Estimated by a model fitted to DFT

Sb replacing an Al atom beside a Ca atom occupying an Al site in sapphire (Al2O3) was studied in ML-predicted HSE06, where its energy released by the reaction Ca_Al(-1) + Sb_Al(-2) → Ca_Al–Sb_Al(-3) equals -0.38 eV. Within ML-HSE06, the nearest-neighbour pair of a single La atom replacing Hf and P on the Hf sublattice in monoclinic HfO2 (space group P21/c) is found to have a Fermi-level-dependent binding energy at the conduction band's bottom of -0.06 eV. Within ML-estimated HSE06, Co substituting for C and one Cr atom in an interstitial position on neighbouring sites in 4H-SiC (space group P63mc) (remark: shallow levels aren't counted) is found to have an energy of the 0/-1 transition above the valence band top of 2.91 eV. The Be_i-Cu_i complex in alpha-quartz SiO2 (space group P3221) was studied in surrogate HSE06 (remark: shallow levels aren't counted), where its +1/-1 ionization level above the VBM equals 6.51 eV. An extra, interstitial carbon atom beside a nitrogen vacancy in wurtzite GaN (space group P63mc) was studied in estimated HSE06 (remark: shallow levels aren't counted), where its ε(+3/+2) − E_V equals 0.48 eV. Within ML-HSE06, Ba on the Si sublattice immediately neighbouring Cl at a site normally held by Si in silicon (remark: shallow levels aren't counted) is found to have a ε(+1/0) above the valence band maximum of 1.02 eV.